* Sr$_{3}$Si gate on a-Al$_{2}$O$_{3}$: ML-r²SCAN (remark: a learned potential made the glass; this method failed a lab check) effective gate work function φ$_{m}$,eff 3.20 eV
* ZrLa gate on a-Al$_{2}$O$_{3}$: ML-r²SCAN (remark: a learned potential made the glass; this method failed a lab check) effective gate work function φ$_{m}$,eff 3.43 eV
* largely disordered SrZr on amorphous ZrO2: ML-r²SCAN (remark: a learned potential made the glass; this method failed a lab check) effective gate work function φ$_{m}$,eff 3.52 eV
* largely disordered Sc$_{3}$Ni gate on a-HfO$_{2}$: ML-r²SCAN (remark: a learned potential made the glass; this method failed a lab check) effective gate work function φ$_{m}$,eff 3.41 eV
* CaGa on amorphous Al2O3: ML-r²SCAN (remark: a learned potential made the glass; this method failed a lab check) effective gate work function φ$_{m}$,eff 3.28 eV
* W$_{3}$V gate on a-HfO$_{2}$, interfacial oxygen 4.5 nm⁻²: ML-r²SCAN (remark: a learned potential made the glass; this method failed a lab check) effective gate work function φ$_{m}$,eff 4.12 eV
* AlSi gate on a-Al$_{2}$O$_{3}$, interfacial oxygen 2 nm⁻²: ML-r²SCAN (remark: a learned potential made the glass; this method failed a lab check) effective gate work function φ$_{m}$,eff 3.74 eV
* In gate on a-Al$_{2}$O$_{3}$, interfacial oxygen 4.5 nm⁻²: ML-r²SCAN (remark: a learned potential made the glass; this method failed a lab check) effective gate work function φ$_{m}$,eff 4.80 eV
* AuPt gate on a-SiO$_{2}$: ML-r²SCAN (remark: a learned potential made the glass; this method failed a lab check) effective gate work function φ$_{m}$,eff 5.01 eV
* FeY gate on a-HfSiO$_{4}$, interfacial oxygen 7 nm⁻²: ML-r²SCAN (remark: a learned potential made the glass; this method failed a lab check) effective gate work function φ$_{m}$,eff 3.70 eV
* crystalline CrTi on amorphous HfO2 with 7 O/nm² between them: ML-r²SCAN (remark: a learned potential made the glass; this method failed a lab check) effective gate work function φ$_{m}$,eff 3.81 eV
* crystalline Tc3Al on amorphous Al2O3 with 4.5 O/nm² between them: ML-r²SCAN (remark: a learned potential made the glass; this method failed a lab check) effective gate work function φ$_{m}$,eff 4.86 eV
* crystalline HfMgN$_{2}$ gate on a-ZrO$_{2}$, interfacial oxygen 4.5 nm⁻²: ML-r²SCAN (remark: a learned potential made the glass; this method failed a lab check) effective gate work function φ$_{m}$,eff 3.96 eV
* Nb$_{3}$Pt gate on a-Al$_{2}$O$_{3}$: ML-r²SCAN (remark: a learned potential made the glass; this method failed a lab check) effective gate work function φ$_{m}$,eff 4.02 eV
* crystalline NbIrC2 on amorphous Al2O3: ML-r²SCAN (remark: a learned potential made the glass; this method failed a lab check) effective gate work function φ$_{m}$,eff 4.35 eV
* crystalline MoTaN$_{2}$ gate on a-ZrO$_{2}$, interfacial oxygen 7 nm⁻²: ML-r²SCAN (remark: a learned potential made the glass; this method failed a lab check) effective gate work function φ$_{m}$,eff 4.99 eV
* largely disordered IrTi gate on a-HfO$_{2}$: ML-r²SCAN (remark: a learned potential made the glass; this method failed a lab check) effective gate work function φ$_{m}$,eff 4.02 eV
* Co$_{3}$Zr gate on a-HfO$_{2}$, interfacial oxygen 2 nm⁻²: ML-r²SCAN (remark: a learned potential made the glass; this method failed a lab check) effective gate work function φ$_{m}$,eff 4.01 eV
* crystalline AlMo gate on a-HfO$_{2}$: ML-r²SCAN (remark: a learned potential made the glass; this method failed a lab check) effective gate work function φ$_{m}$,eff 3.74 eV
* CoZn gate on a-Al$_{2}$O$_{3}$: ML-r²SCAN (remark: a learned potential made the glass; this method failed a lab check) effective gate work function φ$_{m}$,eff 3.80 eV
* AlPb gate on a-SiO$_{2}$: ML-r²SCAN (remark: a learned potential made the glass; this method failed a lab check) effective gate work function φ$_{m}$,eff 3.98 eV
* crystalline VAlC2 on amorphous Al2O3 with 7 O/nm² between them: ML-r²SCAN (remark: a learned potential made the glass; this method failed a lab check) effective gate work function φ$_{m}$,eff 4.55 eV
* crystalline Ta$_{3}$ZrC$_{4}$ gate on a-ZrO$_{2}$: ML-r²SCAN (remark: a learned potential made the glass; this method failed a lab check) effective gate work function φ$_{m}$,eff 3.86 eV
* Zn$_{3}$W gate on a-HfSiO$_{4}$: ML-r²SCAN (remark: a learned potential made the glass; this method failed a lab check) effective gate work function φ$_{m}$,eff 4.09 eV
* largely disordered WY gate on a-Al$_{2}$O$_{3}$, interfacial oxygen 4.5 nm⁻²: ML-r²SCAN (remark: a learned potential made the glass; this method failed a lab check) effective gate work function φ$_{m}$,eff 3.18 eV
* crystalline Zr$_{3}$Ta gate on a-HfSiO$_{4}$, interfacial oxygen 4.5 nm⁻²: ML-r²SCAN (remark: a learned potential made the glass; this method failed a lab check) effective gate work function φ$_{m}$,eff 3.98 eV
* Ti$_{3}$Hf gate on a-HfO$_{2}$, interfacial oxygen 7 nm⁻²: ML-r²SCAN (remark: a learned potential made the glass; this method failed a lab check) effective gate work function φ$_{m}$,eff 3.57 eV
* Ag gate on a-SiO$_{2}$: ML-r²SCAN (remark: a learned potential made the glass; this method failed a lab check) effective gate work function φ$_{m}$,eff 3.95 eV
* Hf$_{3}$Lu gate on a-Al$_{2}$O$_{3}$: ML-r²SCAN (remark: a learned potential made the glass; this method failed a lab check) effective gate work function φ$_{m}$,eff 3.53 eV
* Au$_{3}$Al gate on a-Al$_{2}$O$_{3}$, interfacial oxygen 2 nm⁻²: ML-r²SCAN (remark: a learned potential made the glass; this method failed a lab check) effective gate work function φ$_{m}$,eff 4.90 eV
* crystalline Co$_{3}$Pt gate on a-ZrO$_{2}$: ML-r²SCAN (remark: a learned potential made the glass; this method failed a lab check) effective gate work function φ$_{m}$,eff 4.63 eV
* CdNb on amorphous HfO2: ML-r²SCAN (remark: a learned potential made the glass; this method failed a lab check) effective gate work function φ$_{m}$,eff 3.72 eV